ML-r2SCAN meta-GGA gives CdSe(10-10) contacted by Lu an areal energy density of the interface of -2.76 J m-2.

ML-r2SCAN meta-GGA gives AlGaN2(000-1) contacted by Co an areal energy density of the interface of 2.92 J m-2.

ML-r2SCAN meta-GGA gives ZnSe(001) contacted by CaSi an areal energy density of the interface of -1.48 J m-2.

ML-r2SCAN meta-GGA predicts that AlGaSb2(001) contacted by TiAl has an areal energy density of the interface of 0.80 J m-2.

ML-r2SCAN meta-GGA gives 6H-SiC(000-1) contacted by TiAl3 an areal energy density of the interface of 1.62 J m-2.

ML-r2SCAN meta-GGA gives CdTe(001) contacted by PtSn an areal energy density of the interface of 0.79 J m-2.

ML-r2SCAN meta-GGA predicts that ScPd on ZnTe(001) has an areal energy density of the interface of 0.07 J m-2.

ML-r2SCAN meta-GGA predicts that Zr3Fe on ZnO(0001) has an areal energy density of the interface of -5.30 J m-2.

ML-r2SCAN meta-GGA gives CdZnTe2(110) contacted by ScB12 an areal energy density of the interface of 1.70 J m-2.

ML-r2SCAN meta-GGA predicts that BP(110) contacted by FeCo2Ga has an areal energy density of the interface of 2.59 J m-2.

ML-r2SCAN meta-GGA predicts that TiAl2 on InGaAs2(001) has an areal energy density of the interface of 0.79 J m-2.

ML-r2SCAN meta-GGA predicts that Cd2SeTe(001) contacted by Mo2B has an areal energy density of the interface of 1.59 J m-2.